Estimates from a network trained on simulations for materials that may not exist

Task: estimate the ML-r²SCAN result for the lanthanum calcium niobium nitride LaCa₂NbN₄ (Pmn2₁, No. 31).
Answer: max. thickness-shear k² 37.5 %

Task: estimate the ML-r2SCAN+rVV10 and r2SCAN result for the barium strontium magnesium phosphide BaSrMgP₂ (Cmc2₁, No. 36).
Answer: max. thickness-shear k² 9.8 %